Output of a DFT surrogate (not simulated directly):

- triclinic MnFe₃Ag₈Pb₄O₁₆ [P-1]: ML-HSE06, on the structure from r2SCAN+U high-frequency dielectric constant 5.94
- rhombohedral MnTa₂F₁₂ (manganese tantalum fluoride) [R-3]: ML-r2SCAN electron band mass 27.2 m₀
- TmNbO4 [P2/c]: ML-r2SCAN mh 2.21 m₀
- orthorhombic Na₃GaP₂ (sodium gallium phosphide) [Ibam], (001) surface, from the bulk band edges: ML-HSE06 valence band maximum below the vacuum level 3.10 eV
- cubic MgPbF₆ (magnesium lead fluoride) [F-43m], 300 K: ML-r2SCAN monoisotopic lattice thermal conductivity 3.6 W/m·K
- Pd₃Ba on amorphous ZrO₂, interfacial oxygen 4.5 nm⁻²: ML-r2SCAN (remark: a learned potential made the glass) work of adhesion Wad for rigid separation 2.69 J/m2
- Hf5Si3 on Si(111), with segregated Zr: ML-r2SCAN interfacial energy 0.56 J/m2
- 1L MoSe₂ with an amorphous Nd₀.₆Ta₀.₄O₁.₉ overlayer: ML-r2SCAN with hybrid band edges (remark: a learned potential made the glass; this method failed a lab check; 4f levels left out) conduction-edge offset (barrier for electrons) 2.54 eV
- monoclinic RbInSb₃N [C2/c]: ML-HSE06 estimated electronic band gap 0.87 eV
- Y3CuH20C22O9 [P21/m]: ML-r2SCAN+rVV10 incompressibility 34.6 GPa
- P42/mnm RuO2(101) on R-3m RbNdS2(10-14): ML-r2SCAN+rVV10 (remark: this method failed a lab check) interface separation energy 0.93 J/m2
- amorphous Al₀.₇₇Zr₀.₁₄Hf₀.₀₉O₁.₆₁: ML-r2SCAN with HSE06's shift (remark: a learned potential made the glass; this method failed a lab check) estimated Eg (Tauc) 5.65 eV